According to ML-r2SCAN with spin–orbit coupling, Li8O18Si6Sn (space group R-3m, #166) has a r²SCAN energy gap with spin-orbit interaction of 5.2 eV.

According to ML-r2SCAN with spin–orbit coupling, FeGa8Sn7F40 (space group C2) has a r²SCAN energy gap with spin-orbit interaction of 2.2 eV.

At the ML-r2SCAN with spin–orbit coupling level, KSe (dipotassium diselenide) (space group I4/mcm, #140) shows a r²SCAN energy gap with spin-orbit interaction of 1.2 eV.

According to ML-r2SCAN with spin–orbit coupling, AlBr6MgRb (space group P-31c, #163) has a r²SCAN energy gap with spin-orbit interaction of 4.5 eV.

At the ML-r2SCAN with spin–orbit coupling level, Be4Ca10HfN14Pa2 (space group I4/m, #87) shows a r²SCAN energy gap with spin-orbit interaction of 1.6 eV.

At the ML-r2SCAN with spin–orbit coupling level, BaF10Hf2 (space group C2/c, #15) shows a r²SCAN energy gap with spin-orbit interaction of 7.6 eV.

According to ML-r2SCAN with spin–orbit coupling, As4Ca4Si (space group Aea2, #41) has a r²SCAN energy gap with spin-orbit interaction of 0.9 eV.

According to ML-r2SCAN with spin–orbit coupling, BaLiNaSe4Sn (space group Iba2, #45) has a r²SCAN energy gap with spin-orbit interaction of 2.1 eV.

At the ML-r2SCAN with spin–orbit coupling level, C4H16N2O10 (space group P-1, #2) shows a r²SCAN energy gap with spin-orbit interaction of 4.6 eV.

According to ML-r2SCAN with spin–orbit coupling, BaO5Zr2 (space group C2/m, #12) has a r²SCAN energy gap with spin-orbit interaction of 3.6 eV.

At the ML-r2SCAN with spin–orbit coupling level, GeSe4Sr2 (space group P21/m, #11) shows a r²SCAN energy gap with spin-orbit interaction of 1.7 eV.

At the ML-r2SCAN with spin–orbit coupling level, SSe3Zn4 (space group P-43m, #215) shows a r²SCAN energy gap with spin-orbit interaction of 1.9 eV.

At the ML-r2SCAN with spin–orbit coupling level, Li4S4Zr (space group I-42m, #121) shows a r²SCAN energy gap with spin-orbit interaction of 3.5 eV.

According to ML-r2SCAN with spin–orbit coupling, GeMg2N4Sn (space group Amm2, #38) has a r²SCAN energy gap with spin-orbit interaction of 1.7 eV.

According to ML-r2SCAN with spin–orbit coupling, RbNa2CuS2 (space group I4/mmm) has a r²SCAN energy gap with spin-orbit interaction of 2.6 eV.

According to ML-r2SCAN with spin–orbit coupling, AlCO4 (space group Pm) has a r²SCAN energy gap with spin-orbit interaction of 3.5 eV.